- Hf3GaO [Cmcm], (010)-oriented surface: ML-r²SCAN+rVV10 work function 3.8 eV
- SnP3 on Si(111): ML-r²SCAN with HSE06 band edges (remark: this method failed a lab check) electron barrier 0.3 eV
- Co5P3 [Cmmm], (221)-oriented surface: an ML model of the study of adsorption in HSE06 (starting from r²SCAN's structures) adsorption energy of CO by HSE06 -1.9 eV
- YTl3(NO2)4(NO3)16 [P-1]: ML-HSE06+D3 predicted band gap 3.7 eV
- ScTaPtMn [P4mm]: ML-r2SCAN shear modulus 67 GPa
- Ca3Ga9Pd2Pt [P3m1]: ML-r2SCAN energy of formation -0.6 eV per atom
- In0.0625Al0.375Ga0.5625Sb/AlAs0.1875P0.8125 on In0.75Al0.25As(001): ML-HSE06 + spin-orbit coupling (remark: this method failed a lab check) hole barrier from the first layer into the second 1.1 eV
- melt-quenched amorphous Si-La-Al-Y-O (cation ratio Si:La:Al:Y = 43:26:25:6): ML-r2SCAN (remark: a learned potential made the glass) formation energy -3.3 eV/atom
- Cs4TlLiFe2Cl12 [R-3m], neutral V(Cs), Cs-rich limit: ML-r²SCAN+U defect formation energy 5.4 eV
- BaSiF6 [R-3]: ML-r2SCAN energy of formation -3.8 eV per atom
- Na3Ag15IBr17 [P31m]: ML-r2SCAN electronic permittivity by r2SCAN 3.9
- iodine in aluminum at 800 K: ML-r2SCAN free energy of segregation to grain boundaries -1.8 eV